{"compound": "Sc2B4SeN2O9", "space_group": "P-1, no. 2", "method": "ML-DFT (r2SCAN)", "D_calc [g/cm^3]": 3.18}
{"compound": "Y2Mg2Ge2Te", "space_group": "R3m, no. 160", "method": "ML-r2SCAN+rVV10", "D_calc [g/cm^3]": 4.81}